{"formula": "In(101)/anti-rutile-structured Ti2N(110) interface", "xc": "ML-r²SCAN+rVV10", "remark": "this method failed a lab check", "interfacial cleavage energy [J/m2]": 2.6}
{"formula": "β-Al0.75Ga1.25O3/β-Al0.75In0.25GaO3 heterojunction, strained to β-In0.25Ga1.75O3 (−201)", "xc": "an ML model of a dielectric-dependent hybrid+SOC", "remark": "this method failed a lab check", "valence band offset of β-Al0.75Ga1.25O3 with respect to β-Al0.75In0.25GaO3 [eV]": -0.1}
{"formula": "single-layer GaSe/Ta2Se interface", "xc": "ML-r²SCAN+rVV10", "work of separation without relaxation [J/m2]": 0.3}
{"formula": "interface between a-P0.8Sc0.2O2.3 and 4H-SiC", "xc": "ML-r²SCAN with hybrid band edges", "remark": "a learned potential made the glass; this method failed a lab check", "conduction band offset of P0.8Sc0.2O2.3 with respect to 4H-SiC [eV]": 4.2}
{"formula": "amorphous Si67Y33 oxide", "xc": "ML-r2SCAN", "remark": "a learned potential made the glass", "estimated bandgap with tail states [eV]": 4.7}
{"formula": "monoclinic Y5P2O10Br", "sg": "C2/m, monoclinic", "xc": "ML-r2SCAN", "estimated energy band gap [eV]": 3.4}
{"formula": "single-layer Sb2Te3/Pd(110) interface", "xc": "ML-r²SCAN+rVV10", "work of separation without relaxation [J/m2]": 2.6}
{"formula": "P63/mmc La(0001) on a F-43m InP(111)A substrate, lattice match 3", "xc": "ML-r²SCAN+rVV10", "remark": "this method failed a lab check", "work of separation (WoS) [J/m2]": 2.5}
{"formula": "cubic Hf3BeSi4Ir4", "sg": "Im-3m, cubic", "case": "(1 0 0) surface", "xc": "ML-RPBE", "RPBE ΔE_ads(*H) [eV]": -0.7}
{"formula": "I41/a SrAu2O4(112) covered by F-43m GaP(110)", "xc": "ML-r²SCAN+rVV10 with HSE06 band edges", "valence band offset of GaP with respect to SrAu2O4 [eV]": 1.2}
{"formula": "CuSiO3", "sg": "Pmma", "xc": "ML-PBEsol+U", "remark": "without LO-TO splitting", "highest Γ-point phonon frequency [1/cm]": 1064}
{"formula": "Fm-3m YN(100) covered by Fm-3m Xe(100)", "xc": "ML-r²SCAN+rVV10 with HSE06 band edges", "valence band offset of Xe with respect to YN [eV]": -4.6}
{"formula": "monoclinic Cs2PaVBi2O9", "sg": "P21/m, monoclinic", "case": "(2 0 -1) surface", "xc": "ML-r²SCAN+rVV10", "E_vac − E_VBM [eV]": 4.9}
{"formula": "Cr2SiOSe4", "sg": "R3m", "xc": "ML-r²SCAN+rVV10", "E_f [eV atom⁻¹]": -1.0}
{"formula": "amorphous Al73As27 oxynitride with 34% N", "xc": "ML-r2SCAN", "remark": "a learned potential made the glass", "estimated bandgap with tail states [eV]": 2.8}
{"formula": "trigonal InTiTaO6", "sg": "P312, trigonal", "xc": "ML-HSE06", "estimated energy band gap [eV]": 4.3}
{"formula": "orthorhombic Ni7O8", "sg": "Cmmm, orthorhombic", "xc": "ML-r²SCAN+U", "bulk modulus B [GPa]": 185}
{"formula": "tetragonal Co5ZnB2", "sg": "I4/mcm, tetragonal", "case": "(1 0 1) surface", "xc": "ML-r2SCAN", "E_vac − EF [eV]": 4.5}
{"formula": "monoclinic strontium lutetium oxide (SrLu2O4)", "sg": "Pm, monoclinic", "xc": "ML-r²SCAN+U, with HSE06's ε∞", "low-frequency dielectric constant": 17}
{"formula": "hexagonal aluminum nitride (AlN)", "sg": "P63mc, hexagonal", "case": "aluminum-site vanadium", "xc": "ML-r²SCAN with HSE06 band edges", "remark": "further charges may be stable", "charge-state transition level (0/-) referenced to the VBM [eV]": 4.6}
{"formula": "a-Y0.62Ti0.38O1.69", "xc": "ML-r2SCAN", "remark": "a learned potential made the glass", "static dielectric constant": 22}
{"formula": "MgZnO2", "sg": "P3m1", "case": "interstitial O, in the growth that favours it most", "xc": "ML-r²SCAN with HSE06 band edges", "remark": "further charges may be stable", "formation energy ΔEf with the Fermi level at the center of the bandgap [eV]": 2.7}
{"formula": "InGaN2", "sg": "Pmc21", "case": "Sn on In's site", "xc": "ML-r²SCAN with HSE06 band edges", "remark": "further charges may be stable", "charge-state transition level (+/0) referenced to the VBM [eV]": 1.6}
{"formula": "a-Ta0.78Sr0.15P0.07O2.275", "xc": "ML-r²SCAN+rVV10", "remark": "a learned potential made the glass", "gravimetric density [g/cm^3]": 6.8}
{"formula": "Ag3NbSe2O2", "sg": "Cmm2", "case": "Ag on Nb's site", "xc": "ML-r²SCAN+rVV10 with HSE06 band edges", "remark": "further charges may be stable", "charge-state transition level (0/-) referenced to the VBM [eV]": 0.6}
{"formula": "trigonal CaLaNi2P2", "sg": "P-3m1, trigonal", "case": "(10-11) surface", "xc": "ML-r2SCAN", "surface energy [J/m2]": 1.2}
{"formula": "trigonal Mg2NbRh3", "sg": "P-3m1, trigonal", "xc": "ML-r2SCAN", "intraband plasma frequency [eV]": 2.2}
{"formula": "trigonal Ra2Ba3Ta4O15", "sg": "P-3m1, trigonal", "case": "T = 300 K", "xc": "ML-r2SCAN", "isotopically pure lattice thermal conductivity [W/mK]": 3.0}
{"formula": "V7Fe5Co7Bi7O43", "sg": "P3m1", "xc": "ML-r²SCAN+U", "effective hole mass [m_0]": 10}
{"formula": "In0.4375Ga0.5625Sb/Al0.625Ga0.375As0.5Sb0.5 heterojunction, strained to InAs (001)", "xc": "ML-HSE06+SOC", "remark": "this method failed a lab check", "conduction band offset of Al0.625Ga0.375As0.5Sb0.5 with respect to In0.4375Ga0.5625Sb [eV]": 0.3}
{"formula": "Bi2CdO4", "sg": "P21/c", "case": "interstitial O", "xc": "ML-HSE06", "remark": "further charges may be stable", "charge-state transition level (0/-) referenced to the VBM [eV]": 1.5}
{"formula": "Sc4GaSb", "sg": "P4/mcc", "xc": "ML-r2SCAN", "intraband plasma frequency [eV]": 2.3}